A machine-learned model estimated all of the following values to approximate the stated functional; they are not calculations or measurements. Some random noise has been added.

The table lists the surrogate r2SCAN segregation energy for a single Zn atom replacing Ge at the buried interface of Ta (bcc)-covered Ge(111) (remark: an idealized interface) as -0.3 eV.
For reference, the surrogate r2SCAN+rVV10 work of adhesion (energy per area to part the interface into relaxed surfaces, leaving the impurity where the energy is lower) for ZrO2(001) (tetragonal zirconia structure) covered first with Mn at 1 monolayer coverage and then with Ag(001) (remark: this method failed a lab check: a work of adhesion's change between two substrates) is 2.44 J/m².
In surrogate r2SCAN+rVV10, the relaxed work of separation (impurity left on the energetically preferred surface) associated with Cu(001) on rock salt-type ZrN(001) with C at a coverage of 1/2 ML between them (remark: this method has passed no lab check, and failed one on pairs that react) is 1.8 J/m2.
The surrogate HSE06 value of the binding energy (cost of moving the two defects far apart, all species neutral) for a pair of adjacent defects in La2O3 comprising C occupying one O site and an extra Zn atom between lattice sites is 4.64 eV.
In the surrogate HSE06 description of N on the Ge sublattice with an extra Cr atom between lattice sites as its nearest neighbour in SiGe, the neutral complex binding energy is 2.3 eV.
The relaxed work of separation (cost per unit area of detaching the film, with the impurity on the more favourable face) for Ag(001) bonded to TiSi2(111) (C49 structure) with 6.8 atoms/nm² of B in between (remark: not checked against measurements), according to surrogate r2SCAN, is 1.4 J/m2.
The surrogate r2SCAN interfacial segregation energy (energy at the preferred interface site, taking the semiconductor interior as zero) for Te at a site normally held by Si at the interface of Sr (fcc) on Si(110) (remark: an idealized interface) is -4.8 eV.
System: Rh(111) on corundum-type Al2O3(0001) with P at 2.6 atoms per nm² trapped beneath the film (remark: not checked against measurements); functional: surrogate r2SCAN; work of separation (relaxed separated slabs minus the joined interface, per unit area, with the impurity on its preferred side): about 0.9 J/m2.
We report the surrogate r2SCAN segregation energy for one Pt atom in an interstitial position at the junction of ScGe (CrB type) and Si(001) (remark: an idealized interface) as about -2.6 eV.
For Bi(0001) on Ta-ended TaB2(0001) (aluminium diboride structure) with O impurities at 1.1e15 cm⁻² trapped beneath the film (remark: not checked against measurements), we find the surrogate r2SCAN relaxed work of separation to be 0.4 J/m2.
For reference, the surrogate HSE06 interstitial trapping energy for Hf at an interstitial site bound to a dopant-vacancy complex of composition S2V in Si (Fd-3m) (remark: all defects neutral) is about 2.69 eV.
For a pair of adjacent defects in wurtzite GaN comprising the Cl_N substitutional defect and F at an interstitial site (remark: all defects neutral), we find the surrogate HSE06 defect-pair binding energy to be 3.3 eV.
